Estimated by a model fitted to DFT

With ML-predicted r2SCAN+rVV10, we obtain for Pn-3m Ag2O(110) on F-43m CdTe(110) a work of separation W_sep of 1.24 J/m^2.

With ML-predicted r2SCAN+rVV10, we obtain for the AuSn(10-10) [P63/mmc]/IrGe(001) [Pnma] interface a work of separation W_sep of 2.16 J/m^2.